Estimated by a model fitted to DFT

When interstitial H next to interstitial vanadium (V, which isn't a vacancy) in monoclinic HfO2 (P21/c) is calculated with ML-predicted HSE06 hybrid DFT, the binding energy (positive if they attract) (H_i(-1) + vanadium_i(0) → H_i–vanadium_i(-1)) is 0.52 eV. When Cr migration by the vacancy mechanism in SiC (P63mc) (4H, on C's site, paired with a vacancy of C, charge +1) is calculated with surrogate HSE06 hybrid DFT, the migration barrier is 4.58 eV.